Neural-network predictions for known or invented materials (not simulated directly)

amorphous Lu80Si20 oxide by ML-r2SCAN meta-GGA (remark: a learned potential made the glass) → static dielectric constant 13
amorphous Ge40Si27Lu13Te20 by ML-r2SCAN meta-GGA (remark: a learned potential made the glass) → static dielectric constant 20
glassy Al0.8Mg0.15La0.05O1.425 by ML-r2SCAN meta-GGA (remark: a learned potential made the glass) → static dielectric constant 10
glassy Se55Te17Ti28 by ML-r2SCAN meta-GGA (remark: a learned potential made the glass) → static dielectric constant 24
glassy Ta0.51Ti0.35Mg0.14O2.115 by ML-r2SCAN meta-GGA (remark: a learned potential made the glass) → static dielectric constant 21
amorphous Ru74In14Nb12 oxide by ML-r2SCAN meta-GGA (remark: a learned potential made the glass) → static dielectric constant 18
amorphous As40Sn26S34 by ML-r2SCAN meta-GGA (remark: a learned potential made the glass) → static dielectric constant 22
amorphous Pb55Nb38Ba7 oxide by ML-r2SCAN meta-GGA (remark: a learned potential made the glass) → static dielectric constant 22
glassy Si–N–H (61 at.% Si, 12 at.% N and 27 at.% H, 2.388 g/cm3) by ML-r2SCAN meta-GGA (remark: a learned potential made the glass) → static dielectric constant 14
amorphous Mg26Zr21Te53 by ML-r2SCAN meta-GGA (remark: a learned potential made the glass) → static dielectric constant 18
glassy Si0.72P0.18Zn0.06Sn0.04O2.03 by ML-r2SCAN meta-GGA (remark: a learned potential made the glass) → static dielectric constant 4.4
glassy SiBAlOxNy (Si:B:Al = 80:12:8, O:N = 90:10) by ML-r2SCAN meta-GGA (remark: a learned potential made the glass) → static dielectric constant 4.2
glassy Ge26Sn18Te56 by ML-r2SCAN meta-GGA (remark: a learned potential made the glass) → static dielectric constant 37
glassy HfZrAlSiOxNy (Hf:Zr:Al:Si = 43:35:14:8, O:N = 72:28) by ML-r2SCAN meta-GGA (remark: a learned potential made the glass) → static dielectric constant 21
amorphous (HfO2)0.555(Al2O3)0.168(La2O3)0.123(TiO2)0.155 by ML-r2SCAN meta-GGA (remark: a learned potential made the glass) → static dielectric constant 18
glassy Ta0.57Hf0.24Zr0.19O2.285 by ML-r2SCAN meta-GGA (remark: a learned potential made the glass) → static dielectric constant 19
glassy SiLaOxNy (Si:La = 77:23, O:N = 28:72) by ML-r2SCAN meta-GGA (remark: a learned potential made the glass) → static dielectric constant 13
amorphous Ge34Te38S28 by ML-r2SCAN meta-GGA (remark: a learned potential made the glass) → static dielectric constant 16
amorphous Ca44Si29Zr27 oxide by ML-r2SCAN meta-GGA (remark: a learned potential made the glass) → static dielectric constant 13
glassy Ti0.5Si0.5O2 by ML-r2SCAN meta-GGA (remark: a learned potential made the glass) → static dielectric constant 9
amorphous Sr68Bi32 oxide by ML-r2SCAN meta-GGA (remark: a learned potential made the glass) → static dielectric constant 15
glassy MgScOxNy (Mg:Sc = 65:35, O:N = 92:8) by ML-r2SCAN meta-GGA (remark: a learned potential made the glass) → static dielectric constant 14
amorphous Ga72Al24Y4 oxynitride with 30% N by ML-r2SCAN meta-GGA (remark: a learned potential made the glass) → static dielectric constant 12
glassy Si0.74Ge0.26O2 by ML-r2SCAN meta-GGA (remark: a learned potential made the glass) → static dielectric constant 4.2